Machine-learning estimates for possibly hypothetical materials.

When YMg2S3 (C2/m) is calculated with ML-HSE06, the estimated band gap is 0.00 eV.
When Cu2BiSbS4 (Cm) (temperature: 300) is calculated with ML-r2SCAN, the mean lattice thermal conductivity with one isotope of each element at 300 K by the Boltzmann equation in r2SCAN is 1.26 W/(m K).
We ran ML-r2SCAN on Ca2MgNbO6 (Fm-3m) and found that its formation energy is -2.90 eV per atom.
When an amorphous SiO2/HfO2 stack with an oxide layer whose cations are 75% actinium and 25% zirconium is calculated with ML-r2SCAN (remark: a learned potential made the glass; this method failed a lab check; the HfO2 is largely crystalline), the threshold shift is -0.507 V.
When Ho2O2Se(0001) on a hexagonal MoTe2(0001) substrate, fit 2 is calculated with ML-r²SCAN+rVV10 with HSE06 band edges (remark: 4f levels left out), the valence offset (film less substrate) is 0.33 eV.
We ran ML-r2SCAN on GaTaO2 (P63/mmc) and found that its shear modulus is 80 GPa.
When InPt2Pa (1 1 1) (P1) is calculated with ML-r2SCAN, the surface energy is 1.24 J/m².
We ran ML-r2SCAN on IrRu2La6 (C2/m) and found that its plasma frequency is 2.78 eV.
We ran ML-HSE06 on MoZn3N4 (Pbca) and found that its estimated band gap is 3.14 eV.
We ran ML-r²SCANh on Cd8Se7S (F-43m) (remark: without LO-TO splitting) and found that its highest zone-center phonon is 240 cm⁻¹.
When the interface of Hg0.5Zn0.3125Mg0.1875S with AlAs, coherently strained to (001)-oriented GaAs is calculated with ML-HSE06+SOC (remark: this method failed a lab check), the hole barrier from the first layer into the second is -0.72 eV.
When Ca4SiN4 (P-1) is calculated with ML-GW (G0W0 from r²SCAN), the estimated band gap is 2.79 eV.
We ran ML-r2SCAN on an amorphous SiO2/HfO2 stack with an oxide layer whose cations are 75% strontium and 25% barium (remark: a learned potential made the glass; this method failed a lab check; the HfO2 is largely crystalline) and found that its threshold shift is -1.231 V.
We ran ML-HSE06 on C13H6O4Te5 (Cm) and found that its estimated band gap is 1.51 eV.
When the neutral V_Ba defect in Pd2CaBa3O9 (C2/c) (barium chemical potential at its upper limit) is calculated with ML-r2SCAN, the formation energy is 8.79 eV.
When a dilute Al impurity in In (indium) (P63/mmc) is calculated with ML-r2SCAN, the heat of solution from its element is 0.54 eV.
We ran ML-r²SCAN+rVV10 on Pm-3m PdCu3(100) on Pa-3 PdSb2(100) (remark: this method failed a lab check) and found that its work of separation is 2.27 J/m².
When ZrTiIn2 (P4/mmm) is calculated with ML-r2SCAN, the bulk modulus is 99 GPa.
We ran ML-r2SCAN on TaAl3 on diamond(001) and found that its interface energy is 4.02 J/m².
When Be2Sr3Na3Rb8Sb7 (P-1) is calculated with ML-r2SCAN, the estimated band gap is 1.46 eV.
When In3Sc2GdSrO10 (Fd-3m) is calculated with ML-r²SCANh (remark: without LO-TO splitting), the highest zone-center phonon is 705 cm⁻¹.
When Bi2YCa3Na3S9 (1 1 -1) (C2/c) (from the bulk band edges) is calculated with ML-r2SCAN, the ionization energy is 5.03 eV.
When cubic perovskite-structured KMgF3(110) covered by Rh(001) is calculated with ML-r²SCAN+rVV10 with HSE06 band edges, the electron barrier is 3.84 eV.
When Ti7Bi2O6 (1 0 0) (C2/m) is calculated with ML-r2SCAN, the surface energy is 0.62 J/m².
We ran ML-r2SCAN on Ce2FrNa3S6 (C2/m) and found that its hole mass is 3.3 m_e.
We ran ML-r2SCAN on Rh2Sn deposited on CdS(0001) and found that its interface energy is 0.75 J/m².
When LaSb8 (1 1 -1) (P2/c) is calculated with ML-r2SCAN, the work function is 4.29 eV.
We ran ML-r2SCAN on Zr4BeN2 (Cmcm) and found that its formation energy is -1.25 eV per atom.
When the Ga_Si defect in Ga4SiO8 (C2/m) is calculated with ML-DD-RSH-CAM (remark: further charges may be stable), the transition level above valence band (0/-1) is 2.07 eV.
We ran ML-r²SCAN+rVV10 with HSE06 band edges on the Na_i defect in GaS (gallium(II) sulfide) (P63/mmc) (at the chemical potential limit most favorable to the defect) (remark: further charges may be stable) and found that its formation energy with Fermi level in mid gap is 0.75 eV.
When SnAgSc (F-43m) is calculated with ML-r2SCAN, the static dielectric constant is 22.7.
We ran ML-HSE06 on the Cu_Be defect in BeNi3O4 (Pmn21) (remark: further charges may be stable) and found that its transition level above valence band (+1/0) is 0.22 eV.